Estimates for ideal, clean interfaces

| Formula | Method | Remark | Ideal work of separation [J/m²] |
|---|---|---|---|
| Ce(111) on W-ended W2B(001) (CuAl2 structure) | ML-predicted r²SCAN+rVV10 | this method has passed no lab check, and failed one on pairs that react | 3.93 |
| film of orthorhombic VB(001) on hexagonal MoSe2(0001) | ML-predicted r²SCAN+rVV10 | this method failed a lab check: work of separation | 1.02 |
| film of cubic SrMg(100) on rhombohedral B13C2(01-15) | ML-predicted r²SCAN+rVV10 | - | 3.38 |
| film of orthorhombic Pt2Ge3(201) on bcc Mo(100) | ML-predicted r²SCAN+rVV10 | - | 4.04 |
| film of fcc Rh(111) on tetragonal TiSb2(112) | ML-predicted r²SCAN+rVV10 | - | 3.54 |
| film of rhombohedral MgPSe3(0001) on hexagonal K3P(10-10) | ML-predicted r²SCAN+rVV10 | - | 0.39 |
| film of cubic LaNi2(110) on hexagonal WN(10-10) | ML-predicted r²SCAN+rVV10 | - | 2.91 |
| film of cubic HfPdSn(100) on tetragonal SrS2(001) | ML-predicted r²SCAN+rVV10 | - | 3.04 |
| film of cubic TbHg(111) on hexagonal Tm(0001) | ML-predicted r²SCAN+rVV10 | - | 2.34 |
| film of rhombohedral ScAlCO(01-12) on orthorhombic Bi2S3(100) | ML-predicted r²SCAN+rVV10 | - | 0.61 |
| film of C15 YRh2(110) on cubic VH2(110) | ML-predicted r²SCAN+rVV10 | - | 3.49 |
| interface between RuAl(110) and TaN(001) (rock salt type) | ML-predicted r²SCAN+rVV10 | this method has passed no lab check, and failed one on pairs that react | 3.61 |
| film of PbFCl-type BaHBr(001) on cubic ZnSe(100) | ML-predicted r²SCAN+rVV10 | - | 0.24 |
| film of orthorhombic NiSi(011) on tetragonal AgLaOS(001) | ML-predicted r²SCAN+rVV10 | this method failed a lab check: work of separation | 2.01 |
| Fm-3m Ag(110) on I23 Bi12SiO20(110) | ML-predicted r²SCAN+rVV10 | this method failed a lab check: work of separation | 0.86 |
| P-4m2 AlGaAs2(100) [zincblende (110)] on Pn-3m SiC2N4(110) | ML-predicted r²SCAN+rVV10 | - | 0.55 |
| film of cubic HfN(100) on fergusonite GdNbO4(110) | ML-predicted r²SCAN+rVV10 | this method failed a lab check: work of separation | 1.62 |
| Cmcm Hf3AlN(010) on I4/mcm Hf2Ge(101) | ML-predicted r²SCAN+rVV10 | - | 3.88 |
| film of trigonal IrGe4(10-10) on cubic K2O(111) | ML-predicted r²SCAN+rVV10 | this method failed a lab check: work of separation | 0.73 |
| P-62m TaN(10-10) on Fm-3m BaF2(110) | ML-predicted r²SCAN+rVV10 | this method failed a lab check: work of separation | 1.38 |
| Fm-3m Pd(100) on I4/mmm Ba2PbO4(001) | ML-predicted r²SCAN+rVV10 | this method failed a lab check: work of separation | 1.15 |
| film of monoclinic Ni5Ge3(100) on tetragonal HgCdTe2(001) [zincblende (100)] | ML-predicted r²SCAN+rVV10 | this method failed a lab check: work of separation | 1.58 |
| film of fcc Pt(100) on orthorhombic BaCl2(001) | ML-predicted r²SCAN+rVV10 | this method failed a lab check: work of separation | 0.81 |
| P-43m Cu3NbS4(100) on I4/mmm BaO2(001) | ML-predicted r²SCAN+rVV10 | - | 0.77 |
| film of cubic TlBr(100) on tetragonal InGaAs2(001) [zincblende (100)] | ML-predicted r²SCAN+rVV10 | - | 0.5 |
| film of cubic Ir(110) on tetragonal Hf5Te4(100) | ML-predicted r²SCAN+rVV10 | - | 3.91 |
| film of bcc Mo(110) on tetragonal SrS2(112) | ML-predicted r²SCAN+rVV10 | this method failed a lab check: work of separation | 2.96 |
| interface between Pt(111) and Si-terminated W5Si3-type W5Si3(110) | ML-predicted r²SCAN+rVV10 | this method has passed no lab check, and failed one on pairs that react | 4.28 |
| interface between Sr(001) and Si-terminated FeSi-type CoSi(111) | ML-predicted r²SCAN+rVV10 | this method has passed no lab check, and failed one on pairs that react | 2.28 |
| film of hexagonal Be(0001) on hexagonal Hf5Si3(0001) | ML-predicted r²SCAN+rVV10 | - | 3.14 |
| interface between Ba(110) and rutile-type OsO2(110) | ML-predicted r²SCAN+rVV10 | this method has passed no lab check, and failed one on pairs that react | 2.85 |
| film of hexagonal Ti(10-10) on orthorhombic Fe3Al2Si4(010) | ML-predicted r²SCAN+rVV10 | - | 4.39 |